# Predictions of a model fitted to DFT

| Formula | Symmetry | System | Functional | Remark | Result |
|---|---|---|---|---|---|
| monolayer PdSe2 on Ag(110) | - | - | ML-r2SCAN+rVV10 | - | work of adhesion W_adh for rigid separation 1.0 J m-2 |
| MoSSe monolayer (Se side down) in contact with Td-MoTe2 | - | - | ML-r2SCAN+rVV10 | - | work of adhesion W_adh for rigid separation 0.3 J m-2 |
| CuZn (110)/HfSiO4 (101) (zircon structure) stack | - | - | ML-r2SCAN+rVV10 | this method failed a lab check | W_sep 1.1 J m-2 |
| amorphous Y39Ti28Hf18Zr15 oxide | - | - | ML-r2SCAN+rVV10 | a learned potential made the glass | density 5.8 g/cc |
| Na2La42Al14InPd7 | P1 | - | ML-r²SCAN | - | formation energy -0.4 eV atom⁻¹ |
| Li2Ti2VN5 | P-1 | - | ML-r²SCAN | - | predicted energy band gap 0.9 eV |
| Sr8MgNi7F32 | P1 | - | ML-r2SCAN+U | - | formation energy -3.4 eV atom⁻¹ |
| ZrMoNi4 | C2/m | - | ML-r²SCAN | - | formation energy -0.2 eV atom⁻¹ |
| Mg3ZrPN5 | P21/c | - | ML-r2SCAN+rVV10 | - | formation energy -1.3 eV atom⁻¹ |
| KCaInCl6 | P-31c | - | ML-r2SCAN+rVV10 | - | formation energy -2.1 eV atom⁻¹ |
| Ru4AuAl5(110) surface | P4/mmm | - | ML-RPBE | - | H adsorption energy (RPBE) -0.5 eV |
| Ca3VN3 (001) [Cmcm]/Cu2CdGeS4 (010) [Pmn21] heterojunction | - | - | ML-r2SCAN+rVV10 with HSE06 band edges | - | valence band discontinuity ΔEv (positive if higher in Ca3VN3) 0.3 eV |
| NaLiSn2Te3 | R-3m | - | ML-r2SCAN+rVV10 | without LO-TO splitting | highest optical phonon frequency at Γ 279 cm-1 |
| BiOBr monolayer in contact with PdBi2 | - | - | ML-r2SCAN+rVV10 with HSE06 band edges | this method failed a lab check | barrier height ΦBn -0.4 eV |
| ZnSe/In0.3125Al0.6875As0.3125Sb0.6875 on In0.125Al0.875Sb(001) | - | - | ML-HSE06 with spin–orbit coupling | this method failed a lab check | conduction band discontinuity ΔEc (positive if higher in In0.3125Al0.6875As0.3125Sb0.6875) 0.7 eV |
| Sr2MgSe3 | Pnma | Mg_{Sr} center | ML-r2SCAN with HSE06 band edges | further charges may be stable | E(0/-) - E_VBM 3.1 eV |
| CaHfSe3 | P63/mmc | (20-21) surface | ML-r²SCAN | - | WF 5.1 eV |
| Ba2YInO5 | Cmc21 | - | ML-r²SCAN | without LO-TO splitting | highest optical phonon frequency at Γ 581 cm-1 |
| Na4Ca2SnP4(33-1) surface | Cc | - | ML-r2SCAN+rVV10 | - | surface energy 0.7 J m-2 |
| KMn(SO4)2 | P-3 | - | ML-r2SCAN+U and HSE06 | - | static relative permittivity 7 |
| CaAl2O4 | Pnma | - | ML-GW (G₀W₀@r2SCAN) | - | predicted energy band gap 8.3 eV |
| NbVO5 | P42/m | - | ML-r²SCAN | - | electronic dielectric permittivity εel (r2SCAN meta-GGA) 5.1 |
| ZrTiN2 | R-3m | (10-14) surface | an ML model of the study of adsorption in HSE06+D4 (starting from r2SCAN's structures) | - | energy of adsorption of nitrogen from D4-corrected HSE06 0.6 eV |
| Y2MnBBi | Cmm2 | - | ML-r²SCAN | - | direction-averaged coefficient of linear thermal expansion (CLTE) at 300 K 11 ×10⁻⁶ K⁻¹ |
| Th3Sn2 | P3121 | - | ML-r²SCAN | - | plasma energy 1.8 eV |
| SiVO2(OLi)2(101) surface | Pmn21 | - | ML-r2SCAN+rVV10 | - | surface energy 1.1 J m-2 |
| TiSi (210) [Pnma] on GeS (001) [Pnma] | - | - | ML-r2SCAN+rVV10 with HSE06 band edges | this method failed a lab check | barrier height ΦBn 1.0 eV |
| La2Pt3Si | Pmm2 | - | ML-r²SCAN | - | bulk modulus K 111 GPa |
| GaN (000-1)–Rh2Sn interface | - | - | ML-r2SCAN with HSE06 band edges | this method failed a lab check | barrier height ΦBn 1.9 eV |
| In0.1875Ga0.8125P/In0.4375Al0.0625Ga0.5P on GaAs(110) | - | - | ML-HSE06 with spin–orbit coupling | this method failed a lab check | valence band discontinuity ΔEv (positive if higher in In0.1875Ga0.8125P) 0.1 eV |
| K4CdSbP | R3m | - | ML-r²SCAN | - | predicted energy band gap 1.1 eV |
| TiW (110) [Fd-3m] [bcc (110)] on Na3Sb (0001) [P63/mmc] | - | - | ML-r2SCAN+rVV10 with HSE06 band edges | this method failed a lab check | barrier height ΦBn -0.3 eV |